Machine-learning estimates, not calculations

Nb$_{3}$Sn (100) (Pm$\bar{3}$n) on PdCu$_{3}$ (100) (Pm$\bar{3}$m) was studied in ML-estimated r2SCAN+rVV10, where its work of separation equals 3.64 J/m².